## BaZrO3/KTaO3 on KTaO3(001)
an ML model of a dielectric-dependent hybrid + SOC results
remark: this method failed a lab check
Ec(KTaO3) - Ec(BaZrO3): -1.4 eV

## CaxPb1−xSnO3 (x = 0.5)/SrxPb1−xTiO3 (x = 0.5) heterostructure on a (001) LaGaO3 substrate
an ML model of a dielectric-dependent hybrid + SOC results
remark: this method failed a lab check
Ec(Sr0.5Pb0.5TiO3) - Ec(Ca0.5Pb0.5SnO3): -0.7 eV

## β-(AlxIn1−x)2O3 (x = 0.75)/β-Al0.25In0.25Ga1.5O3 heterostructure on a (010) β-Ga2O3 substrate
an ML model of a dielectric-dependent hybrid + SOC results
remark: this method failed a lab check
Ec(β-Al0.25In0.25Ga1.5O3) - Ec(β-Al1.5In0.5O3): -0.8 eV

## β-(InxGa1−x)2O3 (x = 0.125)/β-AlGaO3 heterostructure on a (−201) β-Al1.25In0.25Ga0.5O3 substrate
an ML model of a dielectric-dependent hybrid + SOC results
remark: this method failed a lab check
Ec(β-AlGaO3) - Ec(β-In0.25Ga1.75O3): 0.9 eV

## BaTiO3/NaSbO3 heterostructure on a (001) SrTiO3 substrate
an ML model of a dielectric-dependent hybrid + SOC results
remark: this method failed a lab check
Ec(NaSbO3) - Ec(BaTiO3): -1.0 eV

## β-AlInxGa1−xO3 (x = 0.5)/β-Al1.25In0.5Ga0.25O3 heterostructure on a (010) β-Al1.25In0.5Ga0.25O3 substrate
an ML model of a dielectric-dependent hybrid + SOC results
remark: this method failed a lab check
Ec(β-Al1.25In0.5Ga0.25O3) - Ec(β-AlIn0.5Ga0.5O3): 0.4 eV

## β-(AlxGa1−x)2O3 (x = 0.375)/β-(AlxIn1−x)2O3 (x = 0.75) heterostructure on a (001) β-Ga2O3 substrate
an ML model of a dielectric-dependent hybrid + SOC results
remark: this method failed a lab check
Ec(β-Al1.5In0.5O3) - Ec(β-Al0.75Ga1.25O3): 0.2 eV

## β-Al1.25Sc0.25Ga0.5O3/β-AlGaO3 heterostructure on a (−201) β-AlGaO3 substrate
an ML model of a dielectric-dependent hybrid + SOC results
remark: this method failed a lab check
Ec(β-AlGaO3) - Ec(β-Al1.25Sc0.25Ga0.5O3): -0.4 eV

## β-Ga2O3/β-Al1.25In0.5Ga0.25O3 heterostructure on a (010) β-Al0.75Ga1.25O3 substrate
an ML model of a dielectric-dependent hybrid + SOC results
remark: this method failed a lab check
Ec(β-Al1.25In0.5Ga0.25O3) - Ec(β-Ga2O3): 0.3 eV

## SrTiO3/NaSbxNb1−xO3 (x = 0.75) heterostructure on a (001) La0.5Bi0.5ScO3 substrate
an ML model of a dielectric-dependent hybrid + SOC results
remark: this method failed a lab check
Ec(NaSb0.75Nb0.25O3) - Ec(SrTiO3): -0.6 eV

## β-(InxGa1−x)2O3 (x = 0.125)/β-(AlxGa1−x)2O3 (x = 0.75) heterostructure on a (001) β-AlGaO3 substrate
an ML model of a dielectric-dependent hybrid + SOC results
remark: this method failed a lab check
Ec(β-Al1.5Ga0.5O3) - Ec(β-In0.25Ga1.75O3): 1.6 eV

## β-(InxGa1−x)2O3 (x = 0.125)/β-Al1.25In0.25Ga0.5O3 heterostructure on a (−201) β-Al0.25Ga1.75O3 substrate
an ML model of a dielectric-dependent hybrid + SOC results
remark: this method failed a lab check
Ec(β-Al1.25In0.25Ga0.5O3) - Ec(β-In0.25Ga1.75O3): 0.8 eV

## BaxPb1−xTiO3 (x = 0.5)/NaSbO3 heterostructure on a (001) LaScO3 substrate
an ML model of a dielectric-dependent hybrid + SOC results
remark: this method failed a lab check
Ec(NaSbO3) - Ec(Ba0.5Pb0.5TiO3): -1.2 eV

## KTaxNb1−xO3 (x = 0.5)/LaAlxIn1−xO3 (x = 0.5) heterostructure on a (001) LaScO3 substrate
an ML model of a dielectric-dependent hybrid + SOC results
remark: this method failed a lab check
Ec(LaAl0.5In0.5O3) - Ec(KTa0.5Nb0.5O3): 2.8 eV

## YInO3/BaxSr1−xTiO3 (x = 0.5) heterostructure on a (001) KNbO3 substrate
an ML model of a dielectric-dependent hybrid + SOC results
remark: this method failed a lab check
Ec(Ba0.5Sr0.5TiO3) - Ec(YInO3): -1.4 eV

## CaxPb1−xHfO3 (x = 0.5)/AgNbxSb1−xO3 (x = 0.25) heterostructure on a (001) Ba0.5Sr0.5Hf0.25Sn0.75O3 substrate
an ML model of a dielectric-dependent hybrid + SOC results
remark: this method failed a lab check
Ec(AgNb0.25Sb0.75O3) - Ec(Ca0.5Pb0.5HfO3): -3.0 eV

## PbHfO3/PbHfxSn1−xO3 (x = 0.25) heterostructure on a (001) LaScO3 substrate
an ML model of a dielectric-dependent hybrid + SOC results
remark: this method failed a lab check
Ec(PbHf0.25Sn0.75O3) - Ec(PbHfO3): -0.3 eV

## KNbO3/La0.5Bi0.5InO3 on BaSnO3(001)
an ML model of a dielectric-dependent hybrid + SOC results
remark: this method failed a lab check
Ec(La0.5Bi0.5InO3) - Ec(KNbO3): 1.7 eV

## BaSnO3/SrxPb1−xTiO3 (x = 0.5) heterostructure on a (001) Sr0.5Pb0.5SnO3 substrate
an ML model of a dielectric-dependent hybrid + SOC results
remark: this method failed a lab check
Ec(Sr0.5Pb0.5TiO3) - Ec(BaSnO3): 0.6 eV

## Sr0.5Pb0.5SnO3/LaScO3 on PbSnO3(001)
an ML model of a dielectric-dependent hybrid + SOC results
remark: this method failed a lab check
Ec(LaScO3) - Ec(Sr0.5Pb0.5SnO3): 2.4 eV

## SrHfO3/K0.5Ag0.5Ta0.25Sb0.75O3 heterostructure on a (001) SrSnO3 substrate
an ML model of a dielectric-dependent hybrid + SOC results
remark: this method failed a lab check
Ec(K0.5Ag0.5Ta0.25Sb0.75O3) - Ec(SrHfO3): -3.4 eV

## BiAlxLu1−xO3 (x = 0.5)/LaAlxGa1−xO3 (x = 0.5) heterostructure on a (001) LaAl0.5Sc0.5O3 substrate
an ML model of a dielectric-dependent hybrid + SOC results
remark: this method failed a lab check
Ec(LaAl0.5Ga0.5O3) - Ec(BiAl0.5Lu0.5O3): 1.4 eV

## AgNbO3/NaTaxSb1−xO3 (x = 0.25) heterostructure on a (001) LaGaO3 substrate
an ML model of a dielectric-dependent hybrid + SOC results
remark: this method failed a lab check
Ec(NaTa0.25Sb0.75O3) - Ec(AgNbO3): 0.7 eV

## β-Al1.25In0.25Ga0.5O3/β-(AlxGa1−x)2O3 (x = 0.75) heterostructure on a (001) β-Al0.5Ga1.5O3 substrate
an ML model of a dielectric-dependent hybrid + SOC results
remark: this method failed a lab check
Ec(β-Al1.5Ga0.5O3) - Ec(β-Al1.25In0.25Ga0.5O3): 0.6 eV

## CaZr0.5Hf0.5O3/La0.5Y0.5InO3 on SrTiO3(001)
an ML model of a dielectric-dependent hybrid + SOC results
remark: this method failed a lab check
Ec(La0.5Y0.5InO3) - Ec(CaZr0.5Hf0.5O3): -0.9 eV

## β-(AlxGa1−x)2O3 (x = 0.375)/β-AlxIn1−xGaO3 (x = 0.5) heterostructure on a (010) β-Al0.25Ga1.75O3 substrate
an ML model of a dielectric-dependent hybrid + SOC results
remark: this method failed a lab check
Ec(β-Al0.5In0.5GaO3) - Ec(β-Al0.75Ga1.25O3): -0.9 eV

## BiAlO3/KTaxSb1−xO3 (x = 0.75) heterostructure on a (001) KNbO3 substrate
an ML model of a dielectric-dependent hybrid + SOC results
remark: this method failed a lab check
Ec(KTa0.75Sb0.25O3) - Ec(BiAlO3): 0.7 eV

## PbSnO3/PbZrO3 heterostructure on a (001) Sr0.5Pb0.5SnO3 substrate
an ML model of a dielectric-dependent hybrid + SOC results
remark: this method failed a lab check
Ec(PbZrO3) - Ec(PbSnO3): 0.7 eV

## β-Al1.25In0.25Ga0.5O3/β-AlIn0.25Ga0.75O3 on β-Ga2O3(001)
an ML model of a dielectric-dependent hybrid + SOC results
remark: this method failed a lab check
Ec(β-AlIn0.25Ga0.75O3) - Ec(β-Al1.25In0.25Ga0.5O3): -0.1 eV

## LaxY1−xScO3 (x = 0.5)/KTaxNb1−xO3 (x = 0.25) heterostructure on a (001) LaGaO3 substrate
an ML model of a dielectric-dependent hybrid + SOC results
remark: this method failed a lab check
Ec(KTa0.25Nb0.75O3) - Ec(La0.5Y0.5ScO3): -3.4 eV

## BaTiO3/YScO3 on SrTiO3(001)
an ML model of a dielectric-dependent hybrid + SOC results
remark: this method failed a lab check
Ec(YScO3) - Ec(BaTiO3): 3.3 eV

## YxBi1−xScO3 (x = 0.5)/BaxPb1−xTiO3 (x = 0.5) heterostructure on a (001) AgNbO3 substrate
an ML model of a dielectric-dependent hybrid + SOC results
remark: this method failed a lab check
Ec(Ba0.5Pb0.5TiO3) - Ec(Y0.5Bi0.5ScO3): -1.8 eV